# Predictions of a model fitted to DFT for known or invented materials (not calculations)

ML-r²SCAN, quasi-harmonic to first order run on FeNi4 in I4/m finished: mean linear thermal expansion coefficient at 300 K from r2SCAN = 11 10⁻⁶/K
ML-RPBE run on Y2MgSi2 in #127, (100)-oriented surface finished: H2O adsorption energy using the revised PBE functional of Hammer, Hansen and Nørskov = -0.9 eV
ML-HSE06 run on amorphous Si45Zn30Ta25 oxynitride with 30% N (remark: a learned potential made the glass) finished: estimated band gap E_g including band-tail states = 3.6 eV
ML-r2SCAN run on C-doped Mo at 600 K finished: free energy of grain boundary segregation = -2.3 eV